Within ML-hybrid DFT (HSE06), the (10-12) Rh₂Si₃O₉ surface [P6₃/m, hexagonal] (from the bulk band edges) is found to have a valence band maximum below the vacuum level of 7.7 eV. Within ML-hybrid DFT (HSE06), MnAlCrS₄ [P4₁22, tetragonal] is found to have an electronic contribution to the dielectric constant of 6.7.